Estimates, from a fitted model

compound | ML-estimated bandgap [eV]
CaYTe3Cu, 1.30
gallium yttrium oxide Ga1.97Y0.03O3 (R-3c, rhombohedral), 5.28
HoAsS4, 2.38
Ca2GaClO3, 4.80
InP0.8Sb0.2, 0.91
K4TeO5, 3.34
Bi0.95Y0.05MgO3, 2.30
K2RbSbS3, 2.74
yttrium neodymium titanium oxide Y0.95Nd0.05TiO3, 1.26
Rb2Ba(SeO3)2, 4.91
Sr3Er2Cl2O5, 5.38
Ta0.99As0.01Cu3Se4, 2.38
aluminum gallium arsenide Al0.88Ga0.12As, 2.25
strontium aluminum bismuth oxide Sr8Al10Bi12O41, 3.15
Sr3Cr4P6O24, 2.94
K2Mn4Pb2S6O25, 4.16